Calculated results with some random noise added

With approximate HSE06, we obtain for the La_Hf-H_i pair in polar orthorhombic HfO2 (remark: the host may rearrange around La_Hf–H_i(+2); the host may rearrange around La_Hf(+1)) an energy lowering upon pairing, La_Hf(+1) + H_i(+1) → La_Hf–H_i(+2) of -0.08 eV.

Calculations on substitutional magnesium on the silicon sublattice beside substitutional beryllium on the silicon sublattice in 4H-SiC with approximate HSE06 (remark: at or just beyond a band edge in HSE06) yield a E(+1/0) − E_VBM of 0.12 eV.

Calculations on C on the O sublattice as a nearest neighbour of Al occupying one Zr site in HfZrO4 (space group Pc) (an ordered alloy) with approximate HSE06 yield a pair binding energy at total charge -3 of -0.52 eV.